# Machine-learning estimates for possibly hypothetical materials (not first-principles results)

When V(110) on Ga2O3(010) (β-gallia structure) is calculated with ML-r²SCAN+rVV10 (remark: this method failed a lab check), the work of separation is 3.83 J/m².
When the osmium(0001)/Pd-terminated delafossite-type PdCoO2(0001) interface is calculated with ML-r²SCAN+rVV10 (remark: this method failed a lab check), the work of separation is 5.34 J/m².
When the iridium(001)/spinel-type zinc aluminate (001) interface is calculated with ML-r²SCAN+rVV10 (remark: this method failed a lab check), the work of separation is 1.34 J/m².
We ran ML-r²SCAN+rVV10 on La(111) on Mo2N(001) (anti-anatase structure) (remark: this method failed a lab check) and found that its work of separation is 2.86 J/m².